Compound & Symmetry & System & Method & Remark & Result \\
\hline
CrNb14N15 & I-4, no. 82 & - & ML-DFT-r2SCAN & - & predicted band gap 0.00 eV \\
ZnHf2O5 & Cmc21, no. 36 & - & ML-r²SCANh & without LO-TO splitting & highest zone-center phonon frequency 785 cm-1 \\
Y5Si3(10-10) on top of AlNbO4(001) & - & - & ML-r²SCAN+rVV10 & this method failed a lab check & work of separation 1.68 J/m² \\
(1 0 0)-oriented BTiC2 surface & I-43m, no. 217 & - & ML-DFT-r2SCAN & - & work function 4.79 eV \\
GaMoF6 & R-3, no. 148 & - & ML-r²SCAN+U & - & bulk modulus 32.9 GPa \\
Si0.59375Ge0.34375Sn0.0625/Al0.9375In0.0625As heterostructure (substrate: GaAs(110)) & - & - & ML-HSE06+SOC & this method failed a lab check & hole barrier from the first layer into the second 0.74 eV \\
ZrFeAs & Pnma, no. 62 & V_As migration, path: the easiest & ML-r²SCAN on a learned potential's paths & - & migration barrier 1.62 eV \\
Y3Ir2Zn & P4/mmm, no. 123 & - & ML-DFT-r2SCAN & - & plasma frequency 4.41 eV \\
La4IrPd2 & C2/m, no. 12 & - & ML-DFT-r2SCAN & - & predicted band gap 0.00 eV \\
(1 1 0)-oriented Sc2Mn4InBi2Te3 surface & P4mm, no. 99 & - & an ML model of the study of adsorption in HSE06 (starting from r²SCAN's structures) & - & adsorption energy of H by HSE06 -0.32 eV \\
Mg10Fe3Pt2O18 & P2/m, no. 10 & - & ML-r²SCAN+U & - & hole mass 6.2 m_e \\
SrCa(CO3)2 & Pmc21, no. 26 & thorium on the calcium site, growth conditions giving the lowest defect formation energy & ML-r²SCAN with HSE06 band edges & further charges may be stable & formation energy with Fermi level in mid gap 1.53 eV \\